Estimates for ideal, clean interfaces

Ni₃Si(100) [Pm-3m]/NdOCl(001) [P4/nmm] stack by estimated r²SCAN+rVV10 (remark: this method failed a lab check: work of separation) → work of separation 0.77 J m⁻²
P63/mmc Zr2InN(0001) on I41/a SrZnF4(001) by estimated r²SCAN+rVV10 (remark: this method failed a lab check: work of separation) → work of separation 2.09 J m⁻²
P-6m2 NbN(10-10) on Fd-3m YIr2(111) by estimated r²SCAN+rVV10 → work of separation 2.81 J m⁻²
Fd-3m Fe3O4(100) on Fd-3m Ge(100) by estimated r²SCAN+rVV10 (remark: this method failed a lab check: work of separation) → work of separation 1.5 J m⁻²
TaO₂(110) [P4₂/mnm]/Ti₂Se(100) [Pnnm] stack by estimated r²SCAN+rVV10 → work of separation 1.91 J m⁻²
P₂O₅(100) [Pnma]/NbFeSb(110) [F-43m] stack by estimated r²SCAN+rVV10 → work of separation 0.51 J m⁻²
NiTe₂(0001) [P-3m1]/LaPb₃(111) [Pm-3m] stack by estimated r²SCAN+rVV10 → work of separation 1.01 J m⁻²
Ti₅Si₃(10-11) [P6₃/mcm]/SrMg₂Sb₂(10-11) [P-3m1] stack by estimated r²SCAN+rVV10 (remark: this method failed a lab check: work of separation) → work of separation 1.6 J m⁻²
Ba₂Nb₅O₉(001) [P4/mmm]/LaOS(111) [Cmce] stack by estimated r²SCAN+rVV10 (remark: this method failed a lab check: work of separation) → work of separation 1.27 J m⁻²
MoP(10-11) [P-6m2]/CuAl₂(110) [I4/mcm] stack by estimated r²SCAN+rVV10 → work of separation 3.27 J m⁻²
MoO₂(10-1) [P2₁/c]/ErMg(110) [Pm-3m] stack by estimated r²SCAN+rVV10 → work of separation 3.63 J m⁻²
Se(10-10) [P3₁21]/Nb₂O₅(001) [C2/c] stack by estimated r²SCAN+rVV10 → work of separation 0.27 J m⁻²
Pt₂B(10-10) [P6₃/mmc]/ZrCl₂(0001) [R3m] stack by estimated r²SCAN+rVV10 (remark: this method failed a lab check: work of separation) → work of separation 0.38 J m⁻²
TlBr(110) [Pm-3m]/AgScSe₂(0001) [P-3m1] stack by estimated r²SCAN+rVV10 → work of separation 0.76 J m⁻²
CoGa₃(001) [P4₂/mnm]/ScRh₃(100) [Pm-3m] stack by estimated r²SCAN+rVV10 → work of separation 4.87 J m⁻²
Sc₃InN(100) [Pm-3m]/Be₂C(111) [Fm-3m] stack by estimated r²SCAN+rVV10 (remark: this method failed a lab check: work of separation) → work of separation 1.47 J m⁻²